Estimated by a model fitted to DFT

- zinc-blende ZnSe, complex of a Si atom occupying a Zn lattice site and a H interstitial defect: ML-estimated hybrid DFT (HSE06) binding energy (positive if they attract) (between neutral defects) 2.08 eV
- cubic yttrium oxide (Ia-3), complex of a Mo atom occupying an Y lattice site and a Zn atom occupying an Y lattice site: ML-hybrid DFT (HSE06) (remark: shallow levels aren't counted) transition level above valence band (-1/-2) 5.07 eV
- wurtzite gallium nitride, complex of a B atom occupying a Ga lattice site and a La atom occupying a Ga lattice site: ML-predicted hybrid DFT (HSE06) (remark: shallow levels aren't counted) transition level above valence band (+1/0) 0.52 eV
- cubic diamond (carbon), complex of substitutional Ga and a Li interstitial defect: surrogate hybrid DFT (HSE06) binding energy (positive if they attract) (Fermi level at the valence band's top) 1.22 eV
- β-silicon nitride, complex of a B atom occupying a Si lattice site and a C atom occupying a N lattice site: surrogate hybrid DFT (HSE06) (remark: shallow levels aren't counted) transition level below conduction band (0/-1) 3.32 eV
- 4H-silicon carbide, complex of a C-on-Si antisite and a Cr interstitial defect: surrogate hybrid DFT (HSE06) (remark: shallow levels aren't counted) transition level above valence band (+1/0) 2.34 eV
- α-SnO (P4/nmm), C on O's site next to N on O's site: estimated hybrid DFT (HSE06) binding energy (positive if they attract) (between neutral defects) 0.98 eV
- diamond cubic silicon (Fd-3m), complex of substitutional B and substitutional S: ML-hybrid DFT (HSE06) binding energy (positive if they attract) (between neutral defects) 1.4 eV